Estimated by a model fitted to DFT

We ran surrogate r2SCAN+rVV10 on fcc Co(111) covered by YSi(010) and found that its work of separation is 2.45 J/m².
When Nb(110) covered by Ni2Si(100) is calculated with surrogate r2SCAN+rVV10, the work of separation is 4.18 J/m².
When Ti(0001) on MoN(10−11) (δ-MoN structure) is calculated with surrogate r2SCAN+rVV10 (remark: this method has passed no lab check, and failed one on pairs that react), the work of separation is 5.39 J/m².
When Cmcm Y3Ge4(001) on P6/mmm NdGa2(0001) is calculated with surrogate r2SCAN+rVV10, the work of separation is 2.14 J/m².
We ran surrogate r2SCAN+rVV10 on Au(111) deposited on V2C(111) (ζ-Fe2N type) (remark: this method has passed no lab check, and failed one on pairs that react) and found that its work of separation is 2.91 J/m².
When Bi4Se3(0001) covered by TiGa3(112) is calculated with surrogate r2SCAN+rVV10, the work of separation is 0.79 J/m².
We ran surrogate r2SCAN+rVV10 on HfGeO4(001) covered by CoPt(001) (remark: this method failed a lab check: work of separation) and found that its work of separation is 1.78 J/m².
When SrS(100) covered by Ti8C5(01-12) is calculated with surrogate r2SCAN+rVV10 (remark: this method failed a lab check: work of separation), the work of separation is 0.94 J/m².